Machine-learning estimates for possibly hypothetical materials (not simulated directly).

Al3Ir on top of a-Al2O3 / ML-r²SCAN (remark: a learned potential made the glass) / ideal work of separation with unrelaxed surfaces: 1.78 J m-2
crystalline Pd3TaN4 on top of a-ZrO2 / ML-r²SCAN (remark: a learned potential made the glass) / ideal work of separation with unrelaxed surfaces: 1.91 J m-2
crystalline TiScN2 on top of a-ZrO2, interfacial oxygen 7 nm⁻² / ML-r²SCAN (remark: a learned potential made the glass) / ideal work of separation with unrelaxed surfaces: 3.96 J m-2
LaZr on top of a-HfO2 / ML-r²SCAN (remark: a learned potential made the glass) / ideal work of separation with unrelaxed surfaces: 3.02 J m-2
crystalline TaVN2 on amorphous ZrO2 with 4.5 O/nm² between them / ML-r²SCAN (remark: a learned potential made the glass) / ideal work of separation with unrelaxed surfaces: 4.34 J m-2
Mn3Ti on top of a-Al2O3 / ML-r²SCAN (remark: a learned potential made the glass) / ideal work of separation with unrelaxed surfaces: 2.98 J m-2
Ca3Al on amorphous SiO2 / ML-r²SCAN (remark: a learned potential made the glass) / ideal work of separation with unrelaxed surfaces: 2.95 J m-2
IrNb on top of a-HfSiO4, interfacial oxygen 2 nm⁻² / ML-r²SCAN (remark: a learned potential made the glass) / ideal work of separation with unrelaxed surfaces: 2.19 J m-2
Rh3Sn on top of a-HfO2 / ML-r²SCAN (remark: a learned potential made the glass) / ideal work of separation with unrelaxed surfaces: 1.10 J m-2
Ti3Mn on top of a-HfO2 / ML-r²SCAN (remark: a learned potential made the glass) / ideal work of separation with unrelaxed surfaces: 3.86 J m-2
crystalline OsW on amorphous Al2O3 / ML-r²SCAN (remark: a learned potential made the glass) / ideal work of separation with unrelaxed surfaces: 2.39 J m-2
BaTa on top of a-ZrO2, interfacial oxygen 2 nm⁻² / ML-r²SCAN (remark: a learned potential made the glass) / ideal work of separation with unrelaxed surfaces: 2.91 J m-2
TiMn on top of a-HfSiO4 / ML-r²SCAN (remark: a learned potential made the glass) / ideal work of separation with unrelaxed surfaces: 2.50 J m-2
HfZr on top of a-HfSiO4 / ML-r²SCAN (remark: a learned potential made the glass) / ideal work of separation with unrelaxed surfaces: 2.95 J m-2
crystalline WMoC2 on top of a-HfSiO4 / ML-r²SCAN (remark: a learned potential made the glass) / ideal work of separation with unrelaxed surfaces: 0.80 J m-2
crystalline Zr3TaN4 on amorphous HfO2 with 4.5 O/nm² between them / ML-r²SCAN (remark: a learned potential made the glass) / ideal work of separation with unrelaxed surfaces: 5.01 J m-2
crystalline MoSnN2 on top of a-Al2O3, interfacial oxygen 7 nm⁻² / ML-r²SCAN (remark: a learned potential made the glass) / ideal work of separation with unrelaxed surfaces: 2.71 J m-2
largely disordered RuY on amorphous ZrO2 / ML-r²SCAN (remark: a learned potential made the glass) / ideal work of separation with unrelaxed surfaces: 4.61 J m-2
crystalline HfSc on amorphous Al2O3 / ML-r²SCAN (remark: a learned potential made the glass) / ideal work of separation with unrelaxed surfaces: 4.49 J m-2
Ga3Ag on amorphous ZrO2 / ML-r²SCAN (remark: a learned potential made the glass) / ideal work of separation with unrelaxed surfaces: 0.69 J m-2
Ca3Mg on top of a-ZrO2 / ML-r²SCAN (remark: a learned potential made the glass) / ideal work of separation with unrelaxed surfaces: 3.28 J m-2
crystalline Au3Ni on amorphous HfO2 / ML-r²SCAN (remark: a learned potential made the glass) / ideal work of separation with unrelaxed surfaces: 0.84 J m-2
crystalline O on top of a-Al2O3 / ML-r²SCAN (remark: a learned potential made the glass) / ideal work of separation with unrelaxed surfaces: 1.56 J m-2
CuNb on top of a-Al2O3 / ML-r²SCAN (remark: a learned potential made the glass) / ideal work of separation with unrelaxed surfaces: 1.45 J m-2
AgIn on amorphous SiO2 / ML-r²SCAN (remark: a learned potential made the glass) / ideal work of separation with unrelaxed surfaces: 0.04 J m-2
NbPt on top of a-SiO2 / ML-r²SCAN (remark: a learned potential made the glass) / ideal work of separation with unrelaxed surfaces: 1.30 J m-2
HfW on amorphous HfSiO4 with 4.5 O/nm² between them / ML-r²SCAN (remark: a learned potential made the glass) / ideal work of separation with unrelaxed surfaces: 2.34 J m-2
Zr3Cu on top of a-Al2O3, interfacial oxygen 7 nm⁻² / ML-r²SCAN (remark: a learned potential made the glass) / ideal work of separation with unrelaxed surfaces: 2.75 J m-2
Lu3Tc on top of a-Al2O3, interfacial oxygen 2 nm⁻² / ML-r²SCAN (remark: a learned potential made the glass) / ideal work of separation with unrelaxed surfaces: 3.67 J m-2
SrY on top of a-Al2O3 / ML-r²SCAN (remark: a learned potential made the glass) / ideal work of separation with unrelaxed surfaces: 2.91 J m-2
Pt3Mg on top of a-ZrO2 / ML-r²SCAN (remark: a learned potential made the glass) / ideal work of separation with unrelaxed surfaces: 2.23 J m-2
Ni3Sn on amorphous HfO2 / ML-r²SCAN (remark: a learned potential made the glass) / ideal work of separation with unrelaxed surfaces: 0.87 J m-2